| formula | method | remark | work of separation per unit area [J/m²] |
|---|---|---|---|
| Fm-3m Al(111) on P21 HfPbO4(10-2) [ferroelectric hafnia (210)] | ML-r2SCAN+rVV10 | this method failed a lab check | 4.22 |
| Fm-3m NdSe(100) on Fm-3m MgO(100) | ML-r2SCAN+rVV10 | this method failed a lab check | 0.44 |
| I41/amd Sn(100) on C2/m Lu2Si2O7(010), fit 3 | ML-r2SCAN+rVV10 | this method failed a lab check | 0.75 |
| R-3 YI3(0001) on Pmc21 ScAlN2(100) [wurtzite (11-20)], fit 2 | ML-r2SCAN+rVV10 | this method failed a lab check | 0.36 |
| film of InF₃(01-12) on Bi₂O₂Te(101) | ML-r2SCAN+rVV10 | this method failed a lab check | 0.53 |
| film of Zr₅Al₃C(10-10) on BaGeF₆(01-12) | ML-r2SCAN+rVV10 | this method failed a lab check | 0.86 |
| film of CoPt(001) on Sc₂S₃(001) | ML-r2SCAN+rVV10 | this method failed a lab check | 1.69 |
| film of MoO₃(100) on BaMg₂P₂(0001) | ML-r2SCAN+rVV10 | this method failed a lab check | 0.94 |
| film of SrSnO₃(010) on TiO₂(101) [P4₂/mnm] | ML-r2SCAN+rVV10 | this method failed a lab check | 1.98 |
| film of Zr₂InN(0001) on K₂S(111) | ML-r2SCAN+rVV10 | this method failed a lab check | 0.54 |
| P63/mmc VP(10-10) on Pmmm KAuO2(011) | ML-r2SCAN+rVV10 | this method failed a lab check | 1.40 |
| I41/amd ScVO4(101) on F-43m SiC(110) | ML-r2SCAN+rVV10 | this method failed a lab check | 1.54 |